Estimates, from a fitted model

For each compound: ML-estimated mean atomic volume [Å³]; ML-estimated melting temperature T_m [K]
Tb3PN4O is 12.64 2132
NaInLuP2HO9 [P21/c] is 11.71 1413
CsSrYSe3 is 32.0 1679
W<sub>6</sub>Cu<sub>6</sub>Pr<sub>2</sub>K<sub>4</sub>O<sub>29</sub> is 13.36 1473
ZnSrGe<sub>2</sub>O<sub>6</sub> is 12.78 1528
Hf<sub>2</sub>Pr<sub>6</sub>Te<sub>7</sub>O<sub>6</sub> is 23.2 1952
IrAl<sub>6</sub>Na<sub>3</sub>O<sub>12</sub> is 12.28 1729
VLiNbO<sub>7</sub> is 13.06 952
monoclinic Sr<sub>3</sub>KF<sub>12</sub>N<sub>2</sub> [P2<sub>1</sub>/c] is 14.86 765
TmRbTe<sub>2</sub>S<sub>6</sub> is 27.2 897
Ru<sub>6</sub>NiSr<sub>10</sub>C<sub>2</sub>O<sub>27</sub> is 12.68 1642
KHgCl3 is 28.2 574
RbBr<sub>0.02</sub>I<sub>0.98</sub> is 49.0 906
AuRbSe<sub>2</sub> is 29.3 854
tetragonal Dy<sub>0.94</sub>Yb<sub>0.06</sub>MnGe [I4/mmm] is 19.74 1708
MnScS<sub>3</sub> is 19.79 1497
Cu<sub>2</sub>TaLaSr<sub>2</sub>O<sub>8</sub> is 12.86 1854
AgO<sub>6</sub>VW is 12.84 1111
AgZnV<sub>3</sub>O<sub>9</sub> is 13.54 1083
triclinic BaNb<sub>2</sub>F<sub>12</sub> [P-1] is 14.80 598
CaKB<sub>3</sub>O<sub>6</sub> is 12.27 1273
HgH<sub>4</sub>S<sub>3</sub>I<sub>2</sub>N<sub>7</sub> is 17.19 453
Ba3AlSe4I [Pnma] is 32.5 1555
tetragonal CsTlI2 [I4/mcm] is 45.0 743